crystal; symmetry; functional; result
intermetallic Y3V6In4Au8; C2221, #20; ML-r2SCAN; predicted bandgap 0.00 eV
rubidium platinum oxide Rb4PtO4; I4/m, #87; ML-r2SCAN+rVV10; E_f -1.24 eV per atom